Estimated by a model fitted to DFT

Q: What does surrogate HSE06 give for the In_Ge substitutional defect with the Mn_i defect as its nearest neighbour in diamond-cubic Ge?
A: The binding energy of the pair in charge state +1 is 0.83 eV.

Task: estimate the surrogate HSE06 result for Ga on Zn's site next to a vacancy of S in zinc-blende ZnS [F-43m].
Answer: binding energy (Fermi level at the valence band's top) -0.96 eV

Task: estimate the surrogate HSE06 result for Al substituting for Hf next to Sn in place of one Hf atom in ferroelectric orthorhombic HfO2.
Answer: binding energy (positive if they attract) (Al_Hf(+1) + Sn_Hf(0) → Al_Hf–Sn_Hf(+1)) 0.3 eV

Q: What does estimated HSE06 give for the F_C-F_C complex in 4H-SiC?
A: The pair binding energy at total charge 0 is 2.36 eV.

Task: estimate the estimated HSE06 result for one Te atom in place of a host O atom in the first coordination shell of the Mg_In substitutional defect in bixbyite In2O3 [Ia-3] (remark: shallow levels aren't counted).
Answer: transition level above valence band (+1/-1) 1.96 eV

Task: estimate the estimated HSE06 result for Ta interstitial carrying total charge +2 in BAs (zinc-blende).
Answer: migration barrier 2.87 eV

Q: What does ML-estimated HSE06 give for lanthanum substituting for gallium next to a missing nitrogen atom in wurtzite GaN [P63mc]?
A: The complex binding energy for total charge +3 is 1.42 eV.

Q: What does ML-predicted HSE06 give for a single Sn atom replacing Ga and one W atom in place of a host Ga atom side by side in β-Ga2O3?
A: The neutral complex dissociation energy is -0.06 eV.

Q: What does ML-predicted r2SCAN give for the interstitial Se atom with charge 0 in rhombohedral YOF?
A: The migration enthalpy is 1.28 eV.

Q: What does ML-predicted HSE06 give for a Lu_In substitution next to a Na_Ga substitution in In0.5Ga0.5As, with In and Ga in alternate (001) planes (the real alloy is mostly random) (remark: shallow levels aren't counted)?
A: The transition level for 0/-1 relative to the VBM is 0.14 eV.

Q: What does ML-predicted HSE06 give for the C_Zr-Nb_Zr complex in monoclinic ZrO2?
A: The energy gain upon C_Zr(+3) + Nb_Zr(+1) → C_Zr–Nb_Zr(+4) is 0 eV.

Task: estimate the estimated HSE06 result for one As atom in place of a host In atom paired with substitutional S on the P site at nearest-neighbour distance in zinc-blende InP.
Answer: binding energy (positive if they attract) (Fermi level at mid-gap) 0.48 eV

Task: estimate the ML-predicted HSE06 result for N on B's site next to a vacancy of N in h-BN (remark: shallow levels aren't counted).
Answer: 0/-1 level relative to the VBM 3.97 eV

Task: estimate the estimated HSE06 result for the Si_Sn substitutional defect directly beside one Na atom in an interstitial position in rutile SnO2.
Answer: binding energy, neutral complex from neutral partners 0.35 eV

Q: What does ML-r2SCAN give for In atom at an interstitial site carrying total charge +1 in ZnTe (zinc-blende)?
A: The long-range migration barrier is 0.95 eV.

Q: What does ML-predicted HSE06 give for Mn interstitial in the +2 charge state in Al2O3 (corundum)?
A: The migration barrier is 3.15 eV.

Q: What does estimated HSE06 give for a complex of Be on the Sr site and a N interstitial in antiferrodistortive SrTiO3 (remark: shallow levels aren't counted)?
A: The position of the 0/-1 level above the VBM is 2.24 eV.

Task: estimate the ML-predicted HSE06 result for a complex of tin replacing a germanium atom and tungsten in place of one silicon atom in zinc-blende SiGe [F-43m] (an ordered alloy) (remark: shallow levels aren't counted).
Answer: ε(+2/+1) referenced to the valence band edge 0.3 eV

Q: What does ML-HSE06 give for a pair made of vanadium on a lattice site and Be on a lattice site in diamond (carbon)?
A: The binding energy (positive if they attract) (Be_C(0) + vanadium_C(+1) → Be_C–vanadium_C(+1)) is 3.84 eV.

Q: What does surrogate HSE06 give for the Al_Si-Li_Si complex in alpha-quartz SiO2?
A: The energy released by the reaction Al_Si(-1) + Li_Si(-3) → Al_Si–Li_Si(-4) is -2.41 eV.

Task: estimate the ML-HSE06 result for the 1NN complex of an interstitial Li atom with a single Ge atom replacing Si in β-Si3N4.
Answer: binding energy at E_F = mid-gap 0.09 eV

Q: What does ML-HSE06 give for a N_O substitution beside magnesium substituting for lanthanum in hexagonal La2O3?
A: The binding energy (positive if they attract) (Mg_La(-1) + N_O(-1) → Mg_La–N_O(-2)) is -0.14 eV.

Q: What does ML-r2SCAN give for Na atom at an interstitial site [+1] in rock-salt MgO?
A: The long-range migration barrier is 1.17 eV.

Q: What does ML-estimated HSE06 give for Ag on Zn's site next to interstitial O in zinc-blende ZnSe?
A: The binding energy (positive if they attract) (between neutral defects) is 0.3 eV.